Estimates, from a fitted model

For each compound: ML-estimated enthalpy of formation from the elements [eV/atom]; ML-estimated bulk modulus B [GPa]; ML-estimated atomic volume Ω [Å³]; ML-estimated θ_D [K]; ML-estimated elastic modulus [GPa]
Ba3Ga2F12 = -3.67 50 14.66 303 68
YN2 = -1.10 160 12.13 512 219
Mn2S8Te3 [C2/c] = -0.32 23.7 24.0 203 36.1
ZrSc3 = -0.13 62 24.2 325 82
Hf5Pb3 [P6_3/mcm] = -0.37 101 22.7 179 105
Ba3P2 = -1.18 34.4 34.8 193 42.5
Cl4Pd [Pnma] = -0.41 15.6 24.3 168 20.3
Gd0.2Y0.8CoO2.968 = -2.67 202 10.46 547 257
Na2ZnGaF7 = -2.90 59 12.37 373 67
NaIn2F7 = -2.81 56 13.60 322 68
Sn3CuI14 = -0.39 10.0 42.6 103 14.6
W3O8 [Amm2] = -2.10 187 13.21 395 277
Ag3SbF6 = -1.61 35.3 15.34 152 21.5
NaAl [Fd-3m] = -0.08 34.1 22.4 342 39.9
TlFeTeOF6 = -2.09 28.2 15.88 216 37.9
ZrAlS2 = -1.48 106 17.58 458 149
Mn2CClO5 = -1.65 43.0 13.52 343 56
NbVO5 = -2.60 80 15.02 438 115
EuS2 = -1.84 68 21.6 270 82
BaPt3 = -0.56 123 20.1 196 122
Cu3As2 = -0.06 95 15.27 270 85
MnI = -0.51 21.9 29.2 151 28.6
Zr3Y4 = -0.09 54 28.4 239 67
Li2CuS2 = -0.98 50 15.75 359 60
LaPd2Cl7 = -1.50 23.8 25.6 173 25.3
Ge4As3 = -0.04 49.0 21.6 298 89
TiSc(BrSc3)2 = -0.70 63 22.6 325 88
YH4S2NO8 [P321] = -1.64 38.9 10.72 351 43.1
Sc11Co4 = -0.26 71 20.1 293 64
Zr8Cr [I4/mmm] = -0.02 90 22.0 225 86
Li2Mn3O7 = -2.06 113 9.73 550 137
SrNi5 = -0.09 118 14.46 362 148